Predictions of a model fitted to DFT for known or invented materials (not simulated directly).

ML-r2SCAN meta-GGA predicts that Cu1 Re1 Rh2 (Fm-3m) has an ε2 at 633 nm of 40.2.
ML-r2SCAN meta-GGA gives Ga1 Mg1 Rh1 Sc1 (P63mc) an ε2 at 633 nm of 12.8.